Estimates for ideal, clean interfaces

| Formula | Functional | Remark | Work of separation [J/m2] |
|---|---|---|---|
| titanium diboride (10-11) on a vanadium phosphide (10-10) substrate | surrogate r²SCAN+rVV10 | - | 2.8 |
| YNi2(110) on a dicobalt silicide (001) substrate | surrogate r²SCAN+rVV10 | - | 4.56 |
| Ti2AlN(0001) on a HoHg(100) substrate | surrogate r²SCAN+rVV10 | - | 3.26 |
| Pnma Co2Si(001) on Pm-3m PrMg(100) | surrogate r²SCAN+rVV10 | - | 3.12 |
| niobium phosphide (001) on a tungsten disilicide (101) substrate | surrogate r²SCAN+rVV10 | - | 4.22 |
| AlGaN2(010) [wurtzite (10-10)] on an indium monosulfide (101) substrate | surrogate r²SCAN+rVV10 | - | 1.52 |
| beryllium selenide (100) on a rubidium auride (100) substrate | surrogate r²SCAN+rVV10 | - | 0.96 |
| Fm-3m Al(111) on C2/c SnNb2O6(100) | surrogate r²SCAN+rVV10 | this method failed a lab check: work of separation | 0.53 |
| silver(001) on gallium phosphate (01−12) | surrogate r²SCAN+rVV10 | this method failed a lab check: a work of adhesion's change between two substrates | 0.54 |
| ZrRu(100) on a vanadium monoboride (010) substrate | surrogate r²SCAN+rVV10 | - | 5.45 |
| Mo3B2(100) on a LiZn(100) substrate | surrogate r²SCAN+rVV10 | - | 3.15 |
| cerium(001) on polar orthorhombic hafnia-type zirconia(110) | surrogate r²SCAN+rVV10 | this method failed a lab check: a work of adhesion's change between two substrates | 1.88 |